Estimated by a model fitted to DFT

We ran ML-predicted r²SCAN+rVV10 on the cubic Fe₄N (111)/cubic VH₂ (111) interface and found that its work of separation is 3.77 J/m².